non-crystalline Al₂O₃–BaO–SiO₂–B₂O₃ (23.5 mol% Al₂O₃, 45.8 mol% BaO, 23.5 mol% SiO₂, 7.2 mol% B₂O₃); ML-r2SCAN+rVV10 (remark: a learned potential made the glass); mass density ρm 3.85 g/cm^3
non-crystalline Ge₈Sb₂₀Te₇₂ (at.%); ML-r2SCAN+rVV10 (remark: a learned potential made the glass); mass density ρm 5.76 g/cm^3